Neural-network predictions for real and hypothetical materials (not first-principles results).

CsI(211) slab (Pm-3m, No. 221), from the bulk band edges | ML-r2SCAN | ionization potential: 5.4 eV
LuCuW2O8(1-10) slab (P-1, No. 2), from the bulk band edges | ML-HSE06 | ionization potential: 6.6 eV
YCuMgSe3(021) slab (Cmcm, No. 63), from the bulk band edges | ML-r2SCAN | ionization potential: 5.4 eV
YSeF(10-10) slab (P63/mmc, No. 194), from the bulk band edges | ML-HSE06 | ionization potential: 6.3 eV
CsGaP2(110) slab (Cmme, No. 67), from the bulk band edges | ML-HSE06 | ionization potential: 3.0 eV
K7Mo3O13(010) slab (P-1, No. 2), from the bulk band edges | ML-r2SCAN+U+rVV10 | ionization potential: 5.1 eV
Gd2Mg2O5 (Pnnm), (120) surface, from the bulk band edges | ML-r2SCAN | ionization potential: 5.4 eV
LiCuGaAlS4 (I-4), (101) surface, from the bulk band edges | ML-r2SCAN+rVV10 | ionization potential: 5.5 eV
K3Rb3Sb2Se8(010) slab (Pc, No. 7), from the bulk band edges | ML-r2SCAN+rVV10 | ionization potential: 4.5 eV
Y2AgCuS4(0001) slab (P-6m2, No. 187), from the bulk band edges | ML-HSE06 | ionization potential: 5.4 eV
Pb(CO3)2(110) slab (Pa-3, No. 205), from the bulk band edges | ML-r2SCAN | ionization potential: 8.7 eV
Ca5As2OSe(101) slab (P4/mmm, No. 123), from the bulk band edges | ML-HSE06 | ionization potential: 2.9 eV